# Output of a DFT surrogate for known or invented materials (not first-principles results)

- Ca5Sc2ZnSn2Ru3 [P-1]: ML-r²SCAN Poisson ratio 0.31
- tetragonal Rh$_2$HfMg [P4/mmm, tetragonal]: ML-r²SCAN Poisson ratio 0.29
- LuPoHPd [P-3m1]: ML-r²SCAN Poisson ratio 0.34
- La7Al3In6Pd4Rh9 [Cm]: ML-r²SCAN Poisson ratio 0.36
- tetragonal InCo$_2$Zr$_2$ [P4/mbm, tetragonal]: ML-r²SCAN Poisson ratio 0.28
- monoclinic Zn$_2$Sr$_3$Si$_4$ [C2/m, monoclinic]: ML-r²SCAN Poisson ratio 0.19
- monoclinic Ir$_2$Mg [C2/m, monoclinic]: ML-r²SCAN Poisson ratio 0.30
- tetragonal Ga$_5$Y$_3$ [I4/m, tetragonal]: ML-r²SCAN Poisson ratio 0.29
- cubic Bi$_3$Ba [Pm$\bar{3}$m, cubic]: ML-r²SCAN Poisson ratio 0.32
- tetragonal Au$_2$AlCoSr [I$\bar{4}$m2, tetragonal]: ML-r²SCAN Poisson ratio 0.35
- Mn4Ni7Sn6 [Im-3m]: ML-r²SCAN Poisson ratio 0.31
- trigonal CoV$_2$Nb$_2$CaO$_{10}$ [P$\bar{3}$1m, trigonal]: ML-r2SCAN+U Poisson ratio 0.32
- triclinic C$_3$H$_{19}$HfNa$_2$O$_{12}$P$_2$ [P$\bar{1}$, triclinic]: ML-r2SCAN+rVV10 Poisson ratio 0.30
- tetragonal CuMn$_7$Ta$_{16}$Hf$_8$ [P4/mmm, tetragonal]: ML-r²SCAN Poisson ratio 0.31
- V2Cr2P2IrPt [I-42m]: ML-r²SCAN Poisson ratio 0.29
- BaPt2BiAs [P21/m]: ML-r²SCAN Poisson ratio 0.37